Estimated by a model fitted to DFT

## α-Al2O3, substitutional Sn on the Al sublattice paired with interstitial Mn
surrogate HSE06 results
binding energy of the +2 complex: -0.23 eV

## 4H-SiC, complex of one Ga atom in place of a host Si atom and Co substituting for C at nearest-neighbour separation
ML-predicted HSE06 results
energy released by the reaction Co_C(+3) + Ga_Si(-1) → Co_C–Ga_Si(+2): 2.14 eV

## monoclinic HfO2, B on Hf's site next to La on Hf's site
ML-HSE06 results
complex binding energy, B_Hf(-1) + La_Hf(-1) → B_Hf–La_Hf(-2): 0.7 eV